Calculated results with some random noise added

With approximate HSE06 hybrid DFT, we obtain for the N-Hf pair (N_i–Hf_Al) in AlN a transition level ε(+/0) measured from the VBM of 1.7 eV.
Calculations on the Zr-La pair (Zr_Al–La_Al) in α-Al2O3 [No. 167] with approximate HSE06 hybrid DFT (remark: some electrons of La_Al–Zr_Al(-2) may be the host's own) yield a pair binding energy for La_Al× + Zr_Al′ + e⁻ -> (La_Al–Zr_Al)′′ (> 0 is attractive) of 0.64 eV.
With approximate HSE06 hybrid DFT, we obtain for the Ti-C pair (Ti_Zr–C_O) in baddeleyite (ZrO2) (remark: some electrons of C_O–Ti_Zr(-3) may be the host's own) a pair binding energy for C_O′′ + Ti_Zr′ -> (C_O–Ti_Zr)′′′ (> 0 is attractive) of -0.5 eV.
With approximate HSE06 hybrid DFT, we obtain for Al on Si's site next to a vacancy of Si in 3C-SiC [F-43m] (remark: Al_Si–v_Si can rearrange into a lower defect; v_Si can rearrange into a lower defect) a pair binding energy for Fermi energy at the conduction band edge (> 0 is attractive) of -0.55 eV.
With approximate HSE06 hybrid DFT, we obtain for Mn on Ga's site in wurtzite GaN [P63mc] a transition level ε(2+/+) measured from the VBM of 0.55 eV.
With approximate r2SCAN meta-GGA, we obtain for H_i diffusion in hexagonal BN (1+ charge state) a 2D migration barrier in the (0 0 1) plane of 0.56 eV.
With approximate HSE06 hybrid DFT, we obtain for a zirconium–oxygen divacancy (V_Zr–V_O) in monoclinic ordered Hf0.5Zr0.5O2 [No. 7] (ordered alloy) (remark: the host may rearrange around v_O–v_Zr(0); v_Zr can rearrange into a lower defect) a pair binding energy for V_O•• + V_Zr′′ -> (V_O–V_Zr)× (> 0 is attractive) of 2.01 eV.
Calculations on the Zn-N pair (Zn_Ga–N_O) in monoclinic Ga2O3 with approximate HSE06 hybrid DFT (remark: the host may rearrange around N_O–Zn_Ga(+4)) yield a pair binding energy for N_O•••• + Zn_Ga× -> (N_O–Zn_Ga)•••• (> 0 is attractive) of 1.17 eV.
With approximate HSE06 hybrid DFT, we obtain for the Zr-Ga pair (Zr_Si–Ga_Si) in quartz (SiO2) [No. 154] (remark: the host may rearrange around Ga_Si–Zr_Si(+1)) a transition level ε(+/0) measured from the VBM of 0.3 eV.
Calculations on Ga_i diffusion in bixbyite Y2O3 (1+ charge state) with approximate r2SCAN meta-GGA yield a migration energy (E_m) for three-dimensional transport of 0.34 eV.
Calculations on the Si-Lu pair (Si_Hf–Lu_Hf) in monoclinic HfO2 with approximate HSE06 hybrid DFT (remark: the host may rearrange around Lu_Hf–Si_Hf(+1)) yield a pair binding energy for Lu_Hf× + Si_Hf• -> (Lu_Hf–Si_Hf)• (> 0 is attractive) of 0.32 eV.